Calculated results with some random noise added

zinc-blende GeSi, As_Si-As_Si associate, an ordered alloy by approximate DFT-HSE06 (remark: As_Si–As_Si can rearrange into a lower defect) -> binding energy Eb (> 0 is attractive) for neutral pair from neutral constituents -0.15 eV
rhombohedral lanthanum aluminum oxide, F_O-H_i associate by approximate DFT-HSE06 -> binding energy Eb (> 0 is attractive) for (F_O-H_i) (q = +2) formed from F_O (q = +1) + H_i (q = +1) 0.18 eV
cubic Sc2O3 (Ia-3), Mg on Sc's site next to a vacancy of Sc by approximate DFT-HSE06 -> binding energy Eb (> 0 is attractive) for (Mg_Sc-V_Sc) (q = -1) formed from Mg_Sc (q = -1) + V_Sc (q = 0) 0.21 eV
β-gallia (C2/m), Fe_Ga-In_Ga associate by approximate DFT-HSE06 -> binding energy Eb (> 0 is attractive) for Fermi level at the host's own trapped hole's level 0.42 eV
quartz (silicon dioxide) (P3_221), As_Si-C_O associate by approximate DFT-HSE06 (remark: As_Si–C_O can rearrange into a lower defect) -> binding energy Eb (> 0 is attractive) for (As_Si-C_O) (q = -1) formed from As_Si (q = -1) + C_O (q = 0) 2.17 eV
silicon, Se_Si-V_Si associate by approximate DFT-HSE06 -> binding energy Eb (> 0 is attractive) for (Se_Si-V_Si) (q = 0) formed from Se_Si (q = +1) + V_Si (q = -1) 2.36 eV
monoclinic hafnium dioxide, S_O-Ti_Hf associate by approximate DFT-HSE06 (remark: S_O–Ti_Hf(+6) may not be converged; the host may rearrange around S_O–Ti_Hf(+6); the host may rearrange around S_O(+6); S_O(+6) may not be converged) -> binding energy Eb (> 0 is attractive) for (S_O-Ti_Hf) (q = +6) formed from S_O (q = +6) + Ti_Hf (q = 0) 0.87 eV
wurtzite GaN (P63mc), Sn on Ga's site next to a vacancy of N by approximate DFT-HSE06 -> binding energy Eb (> 0 is attractive) for (Sn_Ga-V_N) (q = +2) formed from Sn_Ga (q = +1) + V_N (q = +1) 0.47 eV
anatase (titania), N_O-H_i associate by approximate DFT-HSE06 (remark: the host may rearrange around N_O–H_i(+8); N_O–H_i(+8) may not be converged; the host may rearrange around N_O(+7); N_O(+7) may not be converged) -> binding energy Eb (> 0 is attractive) for Fermi level at the host's own trapped hole's level -0.6 eV
3C-silicon carbide, B_C-V_Si associate by approximate DFT-HSE06 (remark: B_C–v_Si(-1) can rearrange into a lower defect; v_Si can rearrange into a lower defect) -> binding energy Eb (> 0 is attractive) for (B_C-V_Si) (q = -1) formed from B_C (q = -1) + V_Si (q = 0) 0.93 eV
germanium, Sn_Ge-Li_i associate by approximate DFT-HSE06 -> binding energy Eb (> 0 is attractive) for neutral pair from neutral constituents 0.06 eV
theta-aluminium oxide, Hf_Al-N_O associate by approximate DFT-HSE06 -> binding energy Eb (> 0 is attractive) for (Hf_Al-N_O) (q = -2) formed from Hf_Al (q = -1) + N_O (q = -1) -0.06 eV
boron nitride (F-43m), O_N-V_B associate by approximate DFT-HSE06 -> binding energy Eb (> 0 is attractive) for (O_N-V_B) (q = 0) formed from O_N (q = +1) + V_B (q = -1) 2.82 eV
A-type lanthanum(III) oxide, Hf_La-N_O associate by approximate DFT-HSE06 (remark: Hf_La–N_O(+5) may not be converged; N_O(+4) may not be converged) -> binding energy Eb (> 0 is attractive) for (Hf_La-N_O) (q = +5) formed from Hf_La (q = +1) + N_O (q = +4) 0.04 eV
CuAu-I ordered As2GaIn (P-4m2), Zn_Ga-V_As associate, an ordered alloy by approximate DFT-HSE06 -> binding energy Eb (> 0 is attractive) for (Zn_Ga-V_As) (q = 0) formed from Zn_Ga (q = -1) + V_As (q = +1) 0.41 eV
tungstenite (tungsten disulphide) (P6_3/mmc), Mo_W-V_S associate by approximate DFT-HSE06 -> binding energy Eb (> 0 is attractive) for (Mo_W-V_S) (q = 0) formed from Mo_W (q = 0) + V_S (q = 0) -0.18 eV
IGZO (P2/m), Mg_Zn-N_O associate, an ordered alloy by approximate DFT-HSE06 -> binding energy Eb (> 0 is attractive) for (Mg_Zn-N_O) (q = -1) formed from Mg_Zn (q = 0) + N_O (q = -1) 0.32 eV
bixbyite indium sesquioxide (Ia-3), C_O-Mo_In associate by approximate DFT-HSE06 (remark: a level of C_O–Mo_In may be missing) -> binding energy Eb (> 0 is attractive) for (C_O-Mo_In) (q = +3) formed from C_O (q = +2) + Mo_In (q = +1) 0.47 eV
HZO (Pc), C_O-F_O associate, an ordered alloy by approximate DFT-HSE06 -> binding energy Eb (> 0 is attractive) for (C_O-F_O) (q = -3) formed from C_O (q = -2) + F_O (q = -1) 0.1 eV
disilicon dinitride oxide (Cmc2_1), V_O-V_Si associate by approximate DFT-HSE06 (remark: v_Si can rearrange into a lower defect) -> binding energy Eb (> 0 is attractive) for neutral pair from neutral constituents 3.02 eV
HfSiO4 (I41/amd), Al on Si's site next to a vacancy of O by approximate DFT-HSE06 -> binding energy Eb (> 0 is attractive) for p-type limit, EF = Ev 0.51 eV
2H-MoS2 (P63/mmc), Nb on Mo's site next to P on S's site by approximate DFT-HSE06 -> binding energy Eb (> 0 is attractive) for EF = Ev + Eg/2 -0.71 eV
gallium(III) arsenide, B_Ga-Sn_Ga associate by approximate DFT-HSE06 -> binding energy Eb (> 0 is attractive) for p-type limit, EF = Ev 0.34 eV
aluminum nitride, Ge_Al-Mg_Al associate by approximate DFT-HSE06 -> binding energy Eb (> 0 is attractive) for neutral pair from neutral constituents 5.19 eV
C (Fd-3m), vacancy of C next to interstitial H by approximate DFT-HSE06 -> binding energy Eb (> 0 is attractive) for EF = Ev + Eg/2 6.35 eV
monoclinic zirconium oxide (P2_1/c), Ge_Zr-O_i associate by approximate DFT-HSE06 -> binding energy Eb (> 0 is attractive) for (Ge_Zr-O_i) (q = -2) formed from Ge_Zr (q = 0) + O_i (q = -2) 0.39 eV
gallium(III) phosphide, Te_P-V_Ga associate by approximate DFT-HSE06 (remark: v_Ga can rearrange into a lower defect) -> binding energy Eb (> 0 is attractive) for (Te_P-V_Ga) (q = -2) formed from Te_P (q = +1) + V_Ga (q = -3) 1.89 eV